Estimates from a network trained on simulations for known or invented materials (not calculations):

Tl2Pb2S3 [R-3m]; ML-r2SCAN and r2SCAN+rVV10; static dielectric constant κ 78
CsSc3Zr2N6 [P-3m1], Sr atom occupying a Cs lattice site (Sr(Cs)); ML-r2SCAN with HSE06 band edges (remark: further charges may be stable); (0/−) acceptor level above the valence band 1.5 eV
CaMg6Sc4Pt7 [Amm2]; ML-r2SCAN; plasma frequency 3.3 eV
In0.125Al0.0625Ga0.8125As/InGaAs (50% In) heterojunction, pseudomorphic on InAs0.5P0.5(001); ML-HSE06 + spin-orbit coupling (remark: this method failed a lab check); conduction band offset E_c(In0.5Ga0.5As) − E_c(In0.125Al0.0625Ga0.8125As) -0.1 eV